Estimates, from a fitted model

For each compound: ML-estimated highest phonon frequency [cm⁻¹]; ML-estimated Debye temperature [K]
TiFeAu0.85Sm0.15PbO6 is 728 320
C6Cs2N6NaO is 2415 170
P6Cl4O2 is 930 200
Hf0.66Y0.34O1.943 is 793 480
BiS3Ag3 is 306 130
SrNb2N4 is 820 500
Cd6Si3As8 is 394 240
SnAs2 is 220 240
TiNi2 is 334 440
InMn0.4Co0.6Se3 is 263 200
ErPt2N2 is 696 290
LaAlPd is 272 230
EuFe2Sb2 is 233 200
TiB2H24C6Sb2 is 3224 260
VZn3NO7 is 1236 360
K2RbGa0.99Ti0.01F6 is 560 300